tetragonal La$_{5}$PSe$_{4}$ [I4/m] | ML-r2SCAN | B 74 GPa
monoclinic Sr$_{3}$PoSeO$_{8}$ [Cm] | ML-r2SCAN | vibrational contribution to the free energy at 600 K -81 meV per atom